MgCuO₂ [No. 129] | ML-r2SCAN+rVV10 | Young's modulus: 203 GPa
Cs2BaCaSnAu2S6 [P-1] | ML-r2SCAN and r2SCAN+rVV10 | refractive index (RI): 2.1
Pt<sub>8</sub>Pd<sub>2</sub>Cr [C2/m, #12] | ML-r2SCAN meta-GGA | product of resistivity and mean free path: 10 ×10⁻¹⁶ Ω m²
Cu3Ni2Te3Pb3N4O30 [P1] | ML-r2SCAN meta-GGA | energy difference from the first conduction band to the next with the same spin: 0.5 eV
cubic copper niobium selenide (100)/tetragonal barium titanate (100) heterointerface | ML-r2SCAN+rVV10 with HSE06 band edges | conduction band step from BaTiO<sub>3</sub> to Cu<sub>3</sub>NbSe<sub>4</sub>: 0.3 eV
rhombohedral KPrO<sub>2</sub>(0001)/tetragonal platinum(II) sulfide (100) heterointerface | ML-r2SCAN+rVV10 with HSE06 band edges (remark: 4f levels left out) | conduction band step from PtS to KPrO<sub>2</sub>: 3.7 eV
Si5AlNa6 [Immm] | ML-r2SCAN meta-GGA | 66 component of the elastic stiffness tensor in Voigt notation: 21 GPa
ThMg<sub>2</sub>S<sub>4</sub> [Pbam, #55] | ML-r2SCAN+rVV10 | effective mass of holes in the c direction: 1.1 m₀
CsNbMoO6 [R3] | ML-r2SCAN shifted to the HSE06 gap | predicted optical absorption onset relative to E<sub>g</sub>: 0.09 eV
GeH<sub>2</sub>O<sub>2</sub> [Pna2<sub>1</sub>, #33] | ML-r2SCAN+rVV10 shifted to the HSE06 gap | n (E ∥ c, λ = 589 nm): 1.8
GaLi2O4 [C2/c], at 300 K | ML-r2SCAN meta-GGA | percent 4-phonon contribution to τ⁻¹ of heat-carrying phonons: 9
BaAlSiH [P21/c] | ML-r2SCAN meta-GGA | energy spacing of the two uppermost valence bands: 0.01 eV